Estimated by a model fitted to DFT

zinc-blende GaP, complex of molybdenum replacing a gallium atom and a vacancy on the phosphorus site by ML-predicted HSE06 (remark: shallow levels aren't counted) => transition level above valence band (0/-1) 1.16 eV
zinc-blende CdTe (F-43m), vacancy on the Cd sublattice adjacent to the F interstitial by ML-estimated HSE06 => binding energy (positive if they attract) (between neutral defects) 0.59 eV
4H-SiC, Sb on the C sublattice adjacent to Ca at a site normally held by C by surrogate HSE06 => fixed-charge binding energy for Ca_C(+1) + Sb_C(+1) → Ca_C–Sb_C(+2) 0.58 eV
polar orthorhombic HfO2, Mg_Hf-S_O complex by ML-HSE06 (remark: shallow levels aren't counted) => ε(+2/0) − E_V 2.15 eV
zinc-blende SiGe (F-43m), Sn on Ge's site next to interstitial Na, an ordered alloy by surrogate HSE06 => binding energy of the neutral pair 0.11 eV
tungstenite (WS2) (P63/mmc), nearest-neighbor pair of interstitial F and C on the S site by estimated HSE06 => binding energy of the pair in charge state -1 0.55 eV
zinc-blende GaAs, Hf interstitial, q = +4 by ML-predicted HSE06 => migration barrier 2.37 eV
monoclinic ZrO2 (P21/c), first-neighbour pair formed by a single Li atom replacing Zr and a single In atom replacing Zr by estimated HSE06 => neutral binding energy 1.03 eV
α-quartz SiO2, Li at an interstitial site as a nearest neighbour of one Li atom in an interstitial position by ML-HSE06 (remark: shallow levels aren't counted) => energy of the +2/0 transition above the valence band top 4.97 eV
α-Al2O3, carbon at an oxygen site next to a chlorine atom at an interstitial site by ML-estimated HSE06 => fixed-charge binding energy for C_O(0) + Cl_i(+1) → C_O–Cl_i(+1) 2.91 eV
GaN, vacancy-assisted Zr on Ga sites (with V_Ga), q = -2, wurtzite by ML-predicted r2SCAN => diffusion barrier 2.39 eV
MgO (Fm-3m), La_Mg substitution next to Re replacing a Mg atom by estimated HSE06 (remark: shallow levels aren't counted) => transition level above valence band (+1/0) 5.37 eV